Surrogate-model predictions

formula & method & remark & result \\
\hline
BaTiO$_3$ (100) (Amm2) deposited on BaZnOS (010) (Cmcm) & ML-predicted r2SCAN+rVV10 & - & work of interfacial separation 0.61 J/m2 \\
Li (110) coating on tungsten carbide-structured TaN (10$\bar{1}$0) & ML-predicted r2SCAN+rVV10 & this method has passed no lab check, and failed one on pairs that react & work of separation (WoS) 2.1 J/m2 \\
Fm-3m ThP(100) on Pm-3m NdB6(111) & ML-predicted r2SCAN+rVV10 & - & work of interfacial separation 1.42 J/m2 \\
TaB (001) (Cmcm) deposited on Ta$_2$Si (112) (I4/mcm) & ML-predicted r2SCAN+rVV10 & - & work of interfacial separation 4.99 J/m2 \\
Mo$_3$Si (100) (Pm$\bar{3}$n) deposited on K (100) (Im$\bar{3}$m) & ML-predicted r2SCAN+rVV10 & - & work of interfacial separation 1.1 J/m2 \\
Ir$_3$Si (101) (I4/mcm) deposited on Co (111) (Fm$\bar{3}$m) & ML-predicted r2SCAN+rVV10 & - & work of interfacial separation 4.38 J/m2 \\
Ti$_2$N (111) (P4$_2$/mnm) deposited on SrF$_2$ (110) (Fm$\bar{3}$m) & ML-predicted r2SCAN+rVV10 & this method failed a lab check: work of separation & work of interfacial separation 0.73 J/m2 \\
CrB (010) (Cmcm) deposited on BeO$_2$H$_2$ (001) (P2$_1$2$_1$2$_1$) & ML-predicted r2SCAN+rVV10 & this method failed a lab check: work of separation & work of interfacial separation 0.81 J/m2 \\
YFeO$_3$ (100) (Pnma) deposited on Ca$_2$Nb$_2$O$_7$ (110) (Fd$\bar{3}$m) & ML-predicted r2SCAN+rVV10 & - & work of interfacial separation 1.18 J/m2 \\
Pm-3m CoAl(111) on R-3m Sr2NI(0001) & ML-predicted r2SCAN+rVV10 & this method failed a lab check: work of separation & work of interfacial separation 0.51 J/m2 \\
Rh (100) (Fm$\bar{3}$m) deposited on Fe (110) (Im$\bar{3}$m) & ML-predicted r2SCAN+rVV10 & - & work of interfacial separation 5.25 J/m2 \\
RuAl (110) coating on Al$_2$SiO$_5$ (101) & ML-predicted r2SCAN+rVV10 & this method failed a lab check: a work of adhesion's change between two substrates & work of separation (WoS) 1.03 J/m2 \\